Formula, Space group, Case, Theory, Remark, Result
Ra5P4O15, P-3m1, (0001) surface, ML-r2SCAN+rVV10, -, ionization energy 4.50 eV
a-Y0.6Be0.4O1.3–GaN interface, -, -, ML-r2SCAN with hybrid band edges, a learned potential made the glass; this method failed a lab check, electron injection barrier 1.79 eV
Pd3Ti3GeSi2, P-62m, -, ML-hybrid DFT (HSE06), -, predicted band gap Eg 0.00 eV
Ga9Pd2Y3, Immm, -, ML-DFT (r2SCAN), -, ΔEf -0.70 eV per atom
"crystalline NbAuN2/a-ZrO2 interface, with 2 interfacial O atoms per nm²", -, -, ML-DFT (r2SCAN), a learned potential made the glass; this method failed a lab check, effective work function 4.42 eV
"Na0.5K0.5NbO3/Sr0.5Ba0.5TiO3 heterostructure, pseudomorphic on LaScO3(001)", -, -, an ML model of a dielectric-dependent hybrid with spin–orbit coupling, this method failed a lab check, conduction-band offset (Ba0.5Sr0.5TiO3 minus K0.5Na0.5NbO3) 0.41 eV
amorphous Te24S76, -, -, ML-r2SCAN+rVV10, a learned potential made the glass, energy of formation 0.13 eV per atom
Ni4PdP2(211) slab, P42/mnm, -, an ML model of the study of adsorption in HSE06+D4 (starting from r2SCAN's structures), -, HSE06-D4 Ead of H -0.76 eV
Ge2Si5O12, P2/c, -, ML-DFT (r2SCAN), -, εs 6.34
Bi2Po2Se, R-3m, -, ML-DFT (r2SCAN), -, bulk modulus K 24.0 GPa
MnCd3S4, P63/mmc, -, ML-hybrid DFT (HSE06), -, predicted band gap Eg 2.18 eV
amorphous Ni59Bi26Nb10Sn5 oxide, -, -, ML-DFT (r2SCAN), a learned potential made the glass, static dielectric constant 19.4
Nb4Ca9Sb2O24, Pmc21, -, ML-DFT (r2SCAN), -, "isotropic average of the lattice thermal conductivity tensor at room temperature without isotopic disorder (phonon Boltzmann equation, r2SCAN meta-GGA) 1.70 W/mK"
amorphous Ta38Al24Ba21Y17 oxide, -, -, ML-r2SCAN+rVV10, a learned potential made the glass, energy of formation -3.32 eV per atom
calcium selenite (CaSeO3), P21/m, -, ML-r2SCAN+U, -, ΔEf -2.08 eV per atom
Nb2SrK2O7, I4/mmm, -, ML-r2SCAN+rVV10, -, hole effective mass mh* 3.4 mₑ